Na3Ag3NiF8 in R-3m was studied in ML-r2SCAN, where its hole mass equals 9.7 m_e. C7H12Br3YO4Cr in P-1 was studied in ML-r2SCAN+rVV10, where its hole mass equals 28.4 m_e.